Within ML-r2SCAN with HSE06's shift, amorphous Ta72Sr12Ti9La7 oxide (remark: a learned potential made the glass; this method failed a lab check) is found to have an estimated Tauc gap of 4.58 eV.
Sb(0001) on Zr-ended SrZrO3(010) (orthorhombic perovskite structure) was studied in ML-r2SCAN+rVV10 with HSE06 band edges, where its electron barrier equals 2.88 eV.